| Compound | Method | Remark | Electron Schottky barrier [eV] |
|---|---|---|---|
| Fm-3m VN(100) on Pnma CaSc2O4(001) | ML-r2SCAN+rVV10 with HSE06 band edges | this method failed a lab check | 1.6 |
| Pnma ZrPtGe(001) on R-3m KNdTe2(10-11), fit 4 | ML-r2SCAN+rVV10 with HSE06 band edges | this method failed a lab check; 4f levels left out | 0.5 |
| tetragonal thorium oxytelluride (001) covered by cubic ruthenium aluminide (100), lattice match 2 | ML-r2SCAN+rVV10 with HSE06 band edges | this method failed a lab check | -0.1 |
| hexagonal InGaO3(0001) covered by tetragonal zirconium dihydride (112) | ML-r2SCAN+rVV10 with HSE06 band edges | this method failed a lab check | -0.3 |
| P63/mmc Cr2AlC(0001) on Fdd2 Au2O3(010) | ML-r2SCAN+rVV10 with HSE06 band edges | this method failed a lab check | 1.3 |
| cubic potassium nickel trifluoride (100) covered by B2 LiTl(100) | ML-r2SCAN+rVV10 with HSE06 band edges | this method failed a lab check | 1.7 |
| trigonal CaMg2Bi2(0001) covered by monoclinic Co2Al9(101) | ML-r2SCAN+rVV10 with HSE06 band edges | this method failed a lab check | 0.6 |
| tetragonal tribarium silicate (001) covered by monoclinic tantalum diarsenide (20-1) | ML-r2SCAN+rVV10 with HSE06 band edges | this method failed a lab check | 3.2 |
| skutterudite iridium triantimonide (110) covered by cubic Sc3InN(111) | ML-r2SCAN+rVV10 with HSE06 band edges | this method failed a lab check | 0.8 |
| Pm-3m NdCd(110) on Fd-3m MgIn2S4(100) | ML-r2SCAN+rVV10 with HSE06 band edges | this method failed a lab check; 4f levels left out | 0.1 |
| cubic titanium nickel tin (110) covered by cubic titanium nitride (100) | ML-r2SCAN+rVV10 with HSE06 band edges | this method failed a lab check | 0.2 |
| m-LaVO4(011) covered by hexagonal titanium(0001) | ML-r2SCAN+rVV10 with HSE06 band edges | this method failed a lab check | 0.7 |
| Pnma Co2Si(001) on P42/mnm TiO2(101), fit 2 | ML-r2SCAN+rVV10 with HSE06 band edges | this method failed a lab check | 0.6 |
| ferroelectric orthorhombic hafnium oxide (110) covered by tetragonal molybdenum monoboride (001) | ML-r2SCAN+rVV10 with HSE06 band edges | this method failed a lab check | 2.5 |
| tetragonal AlGaAs2(100) [zincblende (110)] covered by orthorhombic Ru2Si(010) | ML-r2SCAN+rVV10 with HSE06 band edges | this method failed a lab check | 0.7 |
| P63/mmc MnSb(10-10) on Pnma Mg2SiO4(100) | ML-r2SCAN+rVV10 with HSE06 band edges | this method failed a lab check | 3.8 |
| hexagonal sodium phosphide (10-10) covered by monoclinic tantalum triselenide (001), lattice match 2 | ML-r2SCAN+rVV10 with HSE06 band edges | this method failed a lab check | 0.6 |
| cubic lead fluoride (110) covered by A15 Nb3Au(110) | ML-r2SCAN+rVV10 with HSE06 band edges | this method failed a lab check | 1.8 |
| P63/mmc Ru(10-10) on P4/nmm LaCuOSe(100) | ML-r2SCAN+rVV10 with HSE06 band edges | this method failed a lab check | 1.6 |
| Pm-3m TbHg(110) on P-4m2 AlGaAs2(100) [zincblende (110)] | ML-r2SCAN+rVV10 with HSE06 band edges | this method failed a lab check; 4f levels left out | 0.8 |
| tetragonal Ba2HfS4(001) covered by CdI2-type palladium ditelluride (0001) | ML-r2SCAN+rVV10 with HSE06 band edges | this method failed a lab check | 0.6 |
| double perovskite tricalcium tungstate (001) covered by face-centered cubic palladium(100) | ML-r2SCAN+rVV10 with HSE06 band edges | this method failed a lab check | 1.6 |
| cubic calcium oxide (100) covered by L12 VRh3(110) | ML-r2SCAN+rVV10 with HSE06 band edges | this method failed a lab check | 1.7 |
| C2/m Ni3Sn4(100) on P4mm BaTiO3(110) | ML-r2SCAN+rVV10 with HSE06 band edges | this method failed a lab check | 0.1 |